# Surrogate-model predictions for materials that may not exist (not calculations)

We ran an ML model of a dielectric-dependent hybrid+SOC on a Ca0.5Pb0.5HfO3/Y0.5Bi0.5Ga0.75Lu0.25O3 heterostructure, coherently strained to (001)-oriented KNbO3 (remark: this method failed a lab check) and found that its E_v(Ca0.5Pb0.5HfO3) - E_v(Y0.5Bi0.5Ga0.75Lu0.25O3) is 0.08 eV.

When a Ba0.5Pb0.5Hf0.75Ti0.25O3/BaSnO3 heterostructure, coherently strained to (001)-oriented KTaO3 is calculated with an ML model of a dielectric-dependent hybrid+SOC (remark: this method failed a lab check), the E_v(Ba0.5Pb0.5Hf0.75Ti0.25O3) - E_v(BaSnO3) is 1.28 eV.

We ran an ML model of a dielectric-dependent hybrid+SOC on β-Al0.25Ga1.75O3/β-Al0.25In0.5Ga1.25O3 on β-AlGaO3(−201) (remark: this method failed a lab check) and found that its E_v(β-Al0.25Ga1.75O3) - E_v(β-Al0.25In0.5Ga1.25O3) is -0.46 eV.

We ran an ML model of a dielectric-dependent hybrid+SOC on a K0.5Ag0.5Ta0.75Nb0.25O3/SrGeO3 heterostructure, coherently strained to (001)-oriented LaSc0.75In0.25O3 (remark: this method failed a lab check) and found that its E_v(K0.5Ag0.5Ta0.75Nb0.25O3) - E_v(SrGeO3) is -0.10 eV.

When a La0.5Y0.5InO3/Ca0.5Pb0.5Sn0.5Ti0.5O3 heterostructure, coherently strained to (001)-oriented SrTiO3 is calculated with an ML model of a dielectric-dependent hybrid+SOC (remark: this method failed a lab check), the E_v(La0.5Y0.5InO3) - E_v(Ca0.5Pb0.5Sn0.5Ti0.5O3) is -0.84 eV.

We ran an ML model of a dielectric-dependent hybrid+SOC on KNbO3/Ba0.5Pb0.5Zr0.5Sn0.5O3 on NdScO3(001) (remark: this method failed a lab check) and found that its E_v(KNbO3) - E_v(Ba0.5Pb0.5Zr0.5Sn0.5O3) is -0.27 eV.

When a NaSbO3/YAlO3 heterostructure, coherently strained to (001)-oriented CaTiO3 is calculated with an ML model of a dielectric-dependent hybrid+SOC (remark: this method failed a lab check), the E_v(NaSbO3) - E_v(YAlO3) is -0.77 eV.

We ran an ML model of a dielectric-dependent hybrid+SOC on Sr0.5Pb0.5TiO3/PbHfO3 on AgNbO3(001) (remark: this method failed a lab check) and found that its E_v(Sr0.5Pb0.5TiO3) - E_v(PbHfO3) is 0.20 eV.

When a BaZrO3/PbHfO3 heterostructure, coherently strained to (001)-oriented Ba0.5Sr0.5ZrO3 is calculated with an ML model of a dielectric-dependent hybrid+SOC (remark: this method failed a lab check), the E_v(BaZrO3) - E_v(PbHfO3) is -1.00 eV.

We ran an ML model of a dielectric-dependent hybrid+SOC on SrHfO3/La0.5Bi0.5In0.5Lu0.5O3 on Sr0.5Pb0.5ZrO3(001) (remark: this method failed a lab check) and found that its E_v(SrHfO3) - E_v(La0.5Bi0.5In0.5Lu0.5O3) is -1.14 eV.

When a Ca0.5Pb0.5Zr0.75Hf0.25O3/BaTiO3 heterostructure, coherently strained to (001)-oriented KTa0.5Nb0.5O3 is calculated with an ML model of a dielectric-dependent hybrid+SOC (remark: this method failed a lab check), the E_v(Ca0.5Pb0.5Zr0.75Hf0.25O3) - E_v(BaTiO3) is 0.80 eV.

When a PbSnO3/PbTiO3 heterostructure, coherently strained to (001)-oriented PbZr0.25Ti0.75O3 is calculated with an ML model of a dielectric-dependent hybrid+SOC (remark: this method failed a lab check), the E_v(PbSnO3) - E_v(PbTiO3) is -0.55 eV.

We ran an ML model of a dielectric-dependent hybrid+SOC on a KNbO3/Y0.5Bi0.5Al0.25Lu0.75O3 heterostructure, coherently strained to (001)-oriented PbHfO3 (remark: this method failed a lab check) and found that its E_v(KNbO3) - E_v(Y0.5Bi0.5Al0.25Lu0.75O3) is -0.60 eV.

When a β-Al0.5In0.25Ga1.25O3/β-AlIn0.25Sc0.75O3 heterostructure, coherently strained to (010)-oriented β-Al0.25In0.25Ga1.5O3 is calculated with an ML model of a dielectric-dependent hybrid+SOC (remark: this method failed a lab check), the E_v(β-Al0.5In0.25Ga1.25O3) - E_v(β-AlIn0.25Sc0.75O3) is 0.18 eV.

When β-Al0.5In0.5GaO3/β-Al0.25Ga1.75O3 on β-Al0.5In0.25Ga1.25O3(−201) is calculated with an ML model of a dielectric-dependent hybrid+SOC (remark: this method failed a lab check), the E_v(β-Al0.5In0.5GaO3) - E_v(β-Al0.25Ga1.75O3) is 0.38 eV.

When CaHfO3/AgNb0.25Sb0.75O3 on La0.5Y0.5Al0.25Lu0.75O3(001) is calculated with an ML model of a dielectric-dependent hybrid+SOC (remark: this method failed a lab check), the E_v(CaHfO3) - E_v(AgNb0.25Sb0.75O3) is -0.88 eV.

We ran an ML model of a dielectric-dependent hybrid+SOC on a β-Al1.25Ga0.75O3/β-Al0.25In0.25Ga1.5O3 heterostructure, coherently strained to (010)-oriented β-AlGaO3 (remark: this method failed a lab check) and found that its E_v(β-Al1.25Ga0.75O3) - E_v(β-Al0.25In0.25Ga1.5O3) is -0.13 eV.

We ran an ML model of a dielectric-dependent hybrid+SOC on a BaTi0.5Ge0.5O3/LaScO3 heterostructure, coherently strained to (001)-oriented KTaO3 (remark: this method failed a lab check) and found that its E_v(BaTi0.5Ge0.5O3) - E_v(LaScO3) is 0.05 eV.

When a Ca0.5Pb0.5Zr0.5Sn0.5O3/NaNbO3 heterostructure, coherently strained to (001)-oriented LaScO3 is calculated with an ML model of a dielectric-dependent hybrid+SOC (remark: this method failed a lab check), the E_v(Ca0.5Pb0.5Zr0.5Sn0.5O3) - E_v(NaNbO3) is 0.61 eV.

When a K0.5Ag0.5SbO3/KTaO3 heterostructure, coherently strained to (001)-oriented AgNbO3 is calculated with an ML model of a dielectric-dependent hybrid+SOC (remark: this method failed a lab check), the E_v(K0.5Ag0.5SbO3) - E_v(KTaO3) is 0.67 eV.

We ran an ML model of a dielectric-dependent hybrid+SOC on a β-Al0.75Ga1.25O3/β-AlGaO3 heterostructure, coherently strained to (010)-oriented β-Al1.25Ga0.75O3 (remark: this method failed a lab check) and found that its E_v(β-Al0.75Ga1.25O3) - E_v(β-AlGaO3) is 0.03 eV.

When a BiGaO3/LaLuO3 heterostructure, coherently strained to (001)-oriented SrHf0.75Zr0.25O3 is calculated with an ML model of a dielectric-dependent hybrid+SOC (remark: this method failed a lab check), the E_v(BiGaO3) - E_v(LaLuO3) is 0.49 eV.

When KTa0.75Nb0.25O3/NaSbO3 on SrTiO3(001) is calculated with an ML model of a dielectric-dependent hybrid+SOC (remark: this method failed a lab check), the E_v(KTa0.75Nb0.25O3) - E_v(NaSbO3) is 0.60 eV.

We ran an ML model of a dielectric-dependent hybrid+SOC on a SrHf0.5Ti0.5O3/PbHfO3 heterostructure, coherently strained to (001)-oriented Y0.5Bi0.5Ga0.75Lu0.25O3 (remark: this method failed a lab check) and found that its E_v(SrHf0.5Ti0.5O3) - E_v(PbHfO3) is -1.08 eV.